Predictions of a model fitted to DFT (not simulated directly)

With ML-r2SCAN, we obtain for Hg6VIr5 in Cmmm a unscreened plasma energy of free electrons of 3.27 eV. With ML-r²SCAN+rVV10, we obtain for the interface between Zn(0001) and C-terminated MoC(0001) (remark: this method failed a lab check) a work of adhesion (at most twice the metal's surface energy) of 1.15 J/m².